{"compound": "Y7Zr3Fe8Co21B11", "space_group": "P6/mmm", "method": "ML-r²SCAN", "resistivity ρ at 300 K [μΩ cm]": 66}
{"compound": "LuMg2Co", "space_group": "Pnma, No. 62", "method": "ML-r²SCAN", "resistivity ρ at 300 K [μΩ cm]": 59}